Please note that all values here are machine-learned estimates of the indicated method's results, not actual calculations or measurements. Some random noise has been added.

Note on the NbSi2/SiGe(001) heterointerface hosting an interstitial B atom (remark: an idealized interface): solute segregation energy (energy with the dopant at its preferred interface site less that with it in the semiconductor) with surrogate r2SCAN is -4.2 eV.
If surrogate r2SCAN is used for the Pt2Si/Si(110) heterointerface hosting In on the Si sublattice (remark: an idealized interface), the resulting segregation energy per atom (most stable interface position minus a position inside the semiconductor) is -1.6 eV.
[surrogate r2SCAN] The bulk-to-interface segregation energy for Hf at an interstitial site at the interface that Si(001) forms with CaBi2 (remark: an idealized interface) is -2.15 eV.
Evaluating the segregation energy per dopant atom for one As atom in place of a host Si atom at the amorphous Nb2O5/Si(001) interface (remark: an idealized interface; a learned potential made the glass) with surrogate r2SCAN gives -0.3 eV.
